Estimates from a network trained on simulations for possibly hypothetical materials (not calculations):

Compound  Space group  Theory  Result
Sr₄PdCd₃  P4/mmm, No. 123  ML-r2SCAN+rVV10  visible light transmittance of a 10 nm film 45.0 %
IrFe₂  Cmce, No. 64  ML-DFT-r2SCAN  vibrational free energy at 1000 K -358 meV atom⁻¹
C₄H₁₈Ca₂Cl₄O₈  P2₁/c, No. 14  ML-r2SCAN+rVV10  predicted hydrostatic deformation potential of the gap (dE_g/dlnV) -2.80 eV
YCu₂AgP₂  P3̄m1, No. 164  ML-DFT-r2SCAN  C12 76 GPa